Properties predicted by machine learning for possibly hypothetical materials.

We ran ML-r2SCAN+rVV10 on the Fm-3m CaSe(100)/P41212 MgAs4(101) interface (remark: this method failed a lab check) and found that its ideal work of separation is 0.49 J m-2.
When the Fm-3m Yb(110)/P4/mmm TiAl(001) interface, lattice match 2 is calculated with ML-r2SCAN+rVV10 (remark: this method failed a lab check), the ideal work of separation is 2.44 J m-2.
We ran ML-r2SCAN+rVV10 on the Fm-3m Li2Te(111)/P-3m1 HfS2(0001) interface (remark: this method failed a lab check) and found that its ideal work of separation is 0.29 J m-2.
We ran ML-r2SCAN+rVV10 on the Pnnm RuSb2(110)/Fm-3m Pb(100) interface (remark: this method failed a lab check) and found that its ideal work of separation is 1.14 J m-2.